| crystal | method | remark | formation energy per atom (ΔEf) [eV atom⁻¹] |
|---|---|---|---|
| amorphous Al41.4Sr3.1O36.1N19.4 | ML-r2SCAN | a learned potential made the glass | -2.41 |
| amorphous Sr-Si-Mg-O (cation ratio Sr:Si:Mg = 65:26:9) | ML-r2SCAN | a learned potential made the glass | -3.12 |
| amorphous Mg-Al-Sc-Si-O (cation ratio Mg:Al:Sc:Si = 41:40:15:4) | ML-r2SCAN | a learned potential made the glass | -3.10 |
| amorphous arsenic-antimony-sulfur (7 at.% As, 4 at.% Sb and 89 at.% S) | ML-r²SCAN+D3 | a learned potential made the glass | 0.03 |
| amorphous Si23Mg17.3O52.5N7.2 | ML-r2SCAN | a learned potential made the glass | -2.67 |
| amorphous Ti-Si-Y-O (cation ratio Ti:Si:Y = 59:32:9) | ML-r2SCAN | a learned potential made the glass | -3.00 |
| amorphous La-Si-Y-O (cation ratio La:Si:Y = 64:31:5) | ML-r2SCAN | a learned potential made the glass | -3.47 |
| amorphous Si20.1Y13.8Ti5.5O38.2N22.4 | ML-r2SCAN | a learned potential made the glass | -2.54 |
| amorphous Si-Sc-Al-O (cation ratio Si:Sc:Al = 73:14:13) | ML-r2SCAN | a learned potential made the glass | -3.03 |
| amorphous Si25.9Al13.3O38.9N21.9 | ML-r2SCAN | a learned potential made the glass | -2.22 |
| amorphous Ge35Se65 | ML-r²SCAN+D3 | a learned potential made the glass | -0.18 |
| amorphous gallium-germanium-arsenic-tellurium-selenium (10 at.% Ga, 20 at.% Ge, 37 at.% As, 22 at.% Te and 11 at.% Se) | ML-r²SCAN+D3 | a learned potential made the glass | -0.03 |
| amorphous silicon-antimony-selenium (29 at.% Si, 19 at.% Sb and 52 at.% Se) | ML-r²SCAN+D3 | a learned potential made the glass | -0.26 |
| amorphous arsenic-phosphorus-sulfur (16 at.% As, 60 at.% P and 24 at.% S) | ML-r²SCAN+D3 | a learned potential made the glass | -0.08 |
| amorphous Sb85Y8Ti7 oxynitride with 31% N | ML-r2SCAN | a learned potential made the glass | -1.40 |
| amorphous Al-Sc-Mg-O (cation ratio Al:Sc:Mg = 47:29:24) | ML-r2SCAN | a learned potential made the glass | -3.21 |
| amorphous Te31Ge16Se53 | ML-r²SCAN+D3 | a learned potential made the glass | -0.04 |
| amorphous germanium-arsenic-antimony (35 at.% Ge, 19 at.% As and 46 at.% Sb) | ML-r²SCAN+D3 | a learned potential made the glass | 0.01 |
| amorphous Si-Y-La-O (cation ratio Si:Y:La = 52:37:11) | ML-r2SCAN | a learned potential made the glass | -3.36 |
| amorphous Al23.1Si16.2La1.2O40.4N19 | ML-r2SCAN | a learned potential made the glass | -2.40 |
| amorphous Y53Si28Mg19 oxide | ML-r2SCAN | a learned potential made the glass | -3.40 |
| amorphous Sb50La38Al12 oxide | ML-r2SCAN | a learned potential made the glass | -2.63 |
| amorphous Se82Ta18 oxide | ML-r2SCAN | a learned potential made the glass | -1.73 |
| amorphous Al24.2Si14.9O50.5N10.4 | ML-r2SCAN | a learned potential made the glass | -2.67 |
| amorphous gallium-silicon-tellurium-sulfur (50 at.% Ga, 14 at.% Si, 28 at.% Te and 8 at.% S) | ML-r²SCAN+D3 | a learned potential made the glass | -0.25 |
| amorphous germanium-arsenic-tellurium-selenium (17 at.% Ge, 13 at.% As, 45 at.% Te and 25 at.% Se) | ML-r²SCAN+D3 | a learned potential made the glass | 0.01 |
| amorphous As97La3 oxide | ML-r2SCAN | a learned potential made the glass | -1.82 |
| amorphous Si-La-Al-O (cation ratio Si:La:Al = 55:38:7) | ML-r2SCAN | a learned potential made the glass | -3.28 |
| amorphous Si-Ti-Mg-O (cation ratio Si:Ti:Mg = 73:21:6) | ML-r2SCAN | a learned potential made the glass | -2.95 |
| amorphous germanium-silicon-tellurium (28 at.% Ge, 11 at.% Si and 61 at.% Te) | ML-r²SCAN+D3 | a learned potential made the glass | 0.05 |
| amorphous Ta-La-Si-O (cation ratio Ta:La:Si = 43:32:25) | ML-r2SCAN | a learned potential made the glass | -3.22 |
| amorphous arsenic-antimony-tellurium-selenium (24 at.% As, 9 at.% Sb, 51 at.% Te and 16 at.% Se) | ML-r²SCAN+D3 | a learned potential made the glass | 0.06 |